Machine-learning estimates, not calculations

CoGa(110) [Pm3̄m]/ZrB₂(101̄1) [P6/mmm] interface
functional: ML-predicted r²SCAN+rVV10
work of separation: 3.2 J m-2

Cmcm ZrGe2(001) on P63/mmc Hf(10-10)
functional: ML-predicted r²SCAN+rVV10
work of separation: 3.2 J m-2

SbI₃(101̄1) [R3̄]/CaWO₄(001) [I4₁/a] interface
functional: ML-predicted r²SCAN+rVV10
work of separation: 0.3 J m-2

Na₂S(111) [Fm3̄m]/LaCuOSe(102) [P4/nmm] interface
functional: ML-predicted r²SCAN+rVV10
work of separation: 0.5 J m-2

WN(101̄0) [P6̄m2]/ZnPtF₆(123̄2) [R3̄] interface
functional: ML-predicted r²SCAN+rVV10
remark: this method failed a lab check: work of separation
work of separation: 1.1 J m-2

P4/mmm PdHg(101) on Pnma TiSi(110)
functional: ML-predicted r²SCAN+rVV10
work of separation: 2.3 J m-2

B-type pentoxide-type Ta₂O₅(100) with a Be(0001) overlayer
functional: ML-predicted r²SCAN+rVV10
remark: this method failed a lab check: a work of adhesion's change between two substrates
work of separation: 0.8 J m-2

P63/mmc NiAs(10-11) on I-42d CuAlS2(101)
functional: ML-predicted r²SCAN+rVV10
remark: this method failed a lab check: work of separation
work of separation: 1.2 J m-2

Pd₄S(100) [P4̄2₁c]/TiTc(110) [Pm3̄m] interface
functional: ML-predicted r²SCAN+rVV10
work of separation: 4.6 J m-2

RbO(001) [Immm]/MgTe₂O₅(110) [Pbcn] interface
functional: ML-predicted r²SCAN+rVV10
work of separation: 0.5 J m-2

Y₂C(0001) [R3̄m]/HfSi₂(010) [Cmcm] interface
functional: ML-predicted r²SCAN+rVV10
work of separation: 3.5 J m-2

Hf₃Ge₂(100) [P4/mbm]/Cu₃Sn(100) [Pmmn] interface
functional: ML-predicted r²SCAN+rVV10
work of separation: 2.8 J m-2

Ti₂AlC(0001) [P6₃/mmc]/HfIr₃(100) [Pm3̄m] interface
functional: ML-predicted r²SCAN+rVV10
work of separation: 6.2 J m-2

I41md TaP(001) on R-3m LaCuO2(11-20)
functional: ML-predicted r²SCAN+rVV10
remark: this method failed a lab check: work of separation
work of separation: 2.5 J m-2

Ca(110) [Fm3̄m]/Cu(100) [Fm3̄m] interface
functional: ML-predicted r²SCAN+rVV10
work of separation: 1.9 J m-2

WSe₂(0001) [P6₃/mmc]/KErS₂(101̄4) [R3̄m] interface
functional: ML-predicted r²SCAN+rVV10
work of separation: 0.3 J m-2

Fd-3m NdMg2(111) on P42/nmc ZrO2(101)
functional: ML-predicted r²SCAN+rVV10
remark: this method failed a lab check: work of separation
work of separation: 1.5 J m-2

Nb₅Si₃(110) [I4/mcm]/Nb₃Te(110) [Pm3̄n] interface
functional: ML-predicted r²SCAN+rVV10
work of separation: 4.6 J m-2

Au(100) [Fm3̄m]/Ni₃Sn₄(100) [C2/m] interface
functional: ML-predicted r²SCAN+rVV10
work of separation: 2.5 J m-2

NbN(101̄2) [P6̄m2]/HfTe₃(001) [P2₁/m] interface
functional: ML-predicted r²SCAN+rVV10
work of separation: 1.9 J m-2

P63/mmc Ti(0001) on Fd-3m ZnFe2O4(111)
functional: ML-predicted r²SCAN+rVV10
remark: this method failed a lab check: work of separation
work of separation: 4.3 J m-2

Pnnm CaCl2(100) on P63/mmc BN(0001)
functional: ML-predicted r²SCAN+rVV10
work of separation: 0.2 J m-2

Nb₃Si(100) [P4₂/n]/Ti(0001) [P6₃/mmc] interface
functional: ML-predicted r²SCAN+rVV10
work of separation: 4.4 J m-2

LiGa(100) [Fd3̄m]/K₂O(110) [Fm3̄m] interface
functional: ML-predicted r²SCAN+rVV10
remark: this method failed a lab check: work of separation
work of separation: 1.2 J m-2